Estimated by a model fitted to DFT

Task: estimate the surrogate r2SCAN+rVV10 result for Ce(111) on SrF2(110) (fluorite structure) (remark: this method failed a lab check: a work of adhesion's change between two substrates).
Answer: work of separation 0.8 J/m²

Task: estimate the surrogate r2SCAN+rVV10 result for WSi₂(110) on CuAu(110).
Answer: work of separation 3.06 J/m²

Q: What does surrogate r2SCAN+rVV10 give for TiO₂(112) (I4₁/amd) on CaO(100)?
A: The work of separation is 0.6 J/m².

Q: What does surrogate r2SCAN+rVV10 give for Fm-3m Pd(111) on F-43m ZnSe(111)B (remark: this method failed a lab check: work of separation)?
A: The work of separation is 1.62 J/m².

Q: What does surrogate r2SCAN+rVV10 give for hexagonal Co(0001) on Pd₁₃Te₃(100)?
A: The work of separation is 3.05 J/m².

Task: estimate the surrogate r2SCAN+rVV10 result for Pnma SrRuO3(010) on Pm-3m YZn(100).
Answer: work of separation 5.39 J/m²

Q: What does surrogate r2SCAN+rVV10 give for Ag(100) on CoSi(110)?
A: The work of separation is 2.21 J/m².

Task: estimate the surrogate r2SCAN+rVV10 result for Sn(110) on PdGe(101).
Answer: work of separation 1.77 J/m²